Estimates, from a fitted model

LuAu₂: ML-estimated modulus of rigidity = 52 gigapascals

We study Na₃DyO₂, whose ML-estimated bulk modulus is 61 GPa.